P-6m2 TaN(10-10) on R-3m CdCl2(0001) by ML-r²SCAN+rVV10 with HSE06 band edges (remark: this method failed a lab check) → n-SBH 1.7 eV
CuRhNbCl4 in Imma, orthorhombic by ML-r²SCAN → plasma energy ħω_p 1.5 eV
AlAs1−xPx (x = 0.0625)/In0.3125Al0.6875As0.9375P0.0625 interface on a (001) InP substrate by ML-HSE06 + spin-orbit coupling (remark: this method failed a lab check) → conduction band step from AlAs0.9375P0.0625 to In0.3125Al0.6875As0.9375P0.0625 0.2 eV
Ga2B (211) in I4/mcm, tetragonal by an ML model of the study of adsorption in HSE06+D4 (starting from r²SCAN+rVV10's structures) → adsorption energy of oxygen from HSE06 with the D4 dispersion correction -0.7 eV